# Properties predicted by machine learning for possibly hypothetical materials

compound	symmetry	case	theory	remark	VBM depth below vacuum [eV]
Rb2Zn3S4	Ibam	(001) surface	ML-r2SCAN	-	2.76
Rb2SrThSe4	P2/m	(100) surface	ML-r²SCAN+rVV10	-	3.84
KAcS2	Fddd	(101) surface	ML-r2SCAN	-	4.70
Ge5O24Zn12Zr(1-11) surface	P1	-	ML-r2SCAN	-	6.82
InN5SiZr2(001) surface	P21/m	-	ML-r2SCAN	-	5.48
Al2As4GeMg(110) surface	I-4	-	ML-r2SCAN	-	5.44
Al2CdCu2Hg2Te10Zn3(100) surface	C2	-	ML-r²SCAN+rVV10	-	5.05
In4S3Se3(211) surface	I-4m2	-	ML-r²SCAN+rVV10	-	6.11
C3In2Li3Sc(100) surface	Imm2	-	ML-r2SCAN	-	3.39
As2BaO6(10-12) surface	P-31m	-	ML-r2SCAN	-	6.86
NaAlAs2S6	P-31c	(0001) surface	ML-r2SCAN	-	6.76
O5SiSnZn(100) surface	Pnma	-	ML-r²SCAN+rVV10	-	7.27
S2ScSeSm(010) surface	Pna21	-	ML-r2SCAN	4f levels left out	6.31
GeRb2Te4Zn(20-1) surface	C2	-	ML-r²SCAN+rVV10	-	4.49
CaPa2S6(2-1-12) surface	P-31m	-	ML-r²SCAN+rVV10	-	6.41
C17H16N2S3(010) surface	P-1	-	ML-r2SCAN	-	4.83
CuLaS2SeSr(130) surface	Cmcm	-	ML-r²SCAN+rVV10	-	4.18
Al2Ni2O7(010) surface	C2/m	-	ML-r2SCAN	-	7.06
Na2S5(001) surface	P212121	-	ML-r²SCAN+rVV10	-	4.98
CaF4K2(102) surface	I4/mmm	-	ML-r²SCAN+rVV10	-	6.66
AgGaTe2(110) surface	I-42d	-	ML-r2SCAN	-	5.37
Na11Mn3Cr8S22	C2/c	(130) surface	ML-r²SCAN+rVV10	-	4.50
O20Sn9Ti(13-1) surface	C2/m	-	ML-r2SCAN	-	7.64
AgFe2I6(11-1) surface	C2/c	-	ML-r2SCAN	-	6.16